Surrogate-model predictions

{"formula": "4H-silicon carbide", "case": "Pᵢ migration, doubly positive", "xc": "ML-predicted r²SCAN", "migration barrier [eV]": 1.83}